# A fitted model's guesses for possibly hypothetical materials (not simulated directly)

Crystal; Space group; System; Functional; Result
SrAl₂O₄; I4₁/a; -; ML-r²SCAN; isotropic average of the lattice thermal conductivity tensor at 300 K without isotopic disorder (phonon Boltzmann equation, r2SCAN meta-GGA) 3.09 W m⁻¹ K⁻¹
CrVO4-type FeVO₄; -; at 300 K; ML-r2SCAN+U; isotope-pure lattice thermal conductivity (LTC) 10.1 W m⁻¹ K⁻¹
KH3P2O6; C2/c; at 300 K; ML-r²SCAN; isotope-pure lattice thermal conductivity (LTC) 1.22 W m⁻¹ K⁻¹
K₄BeBr₆; R3̄c; at 300 K; ML-r2SCAN+rVV10; isotope-pure lattice thermal conductivity (LTC) 0.41 W m⁻¹ K⁻¹
H₂₀C₁₃O; P1̄; -; ML-r²SCAN; isotropic average of the lattice thermal conductivity tensor at 300 K without isotopic disorder (phonon Boltzmann equation, r2SCAN meta-GGA) 1.58 W m⁻¹ K⁻¹
In2Ga2Si2Ag2Te11; Ama2; at 300 K; ML-r²SCAN; isotope-pure lattice thermal conductivity (LTC) 0.84 W m⁻¹ K⁻¹
SrPbMnGaO₅; C2; at 300 K; ML-r2SCAN+U; isotope-pure lattice thermal conductivity (LTC) 1.81 W m⁻¹ K⁻¹
Mg₂In₂Se₃S₂; P6₃; at 300 K; ML-r2SCAN+rVV10; isotope-pure lattice thermal conductivity (LTC) 3.4 W m⁻¹ K⁻¹
ZnSn₂Cl₆; C2/c; temperature: 300; ML-r²SCAN; isotropic average of the lattice thermal conductivity tensor at 300 K without isotopic disorder (phonon Boltzmann equation, r2SCAN meta-GGA) 0.40 W m⁻¹ K⁻¹
Rb12MgCu6Hg2O12; Pmna; at 300 K; ML-r2SCAN+U; isotope-pure lattice thermal conductivity (LTC) 0.63 W m⁻¹ K⁻¹
CsTeS₃; P2₁/c; at 300 K; ML-r2SCAN+rVV10; isotope-pure lattice thermal conductivity (LTC) 0.54 W m⁻¹ K⁻¹
CoFe(ScO₃)₂; R3̄; at 300 K; ML-r2SCAN+U; isotope-pure lattice thermal conductivity (LTC) 10.9 W m⁻¹ K⁻¹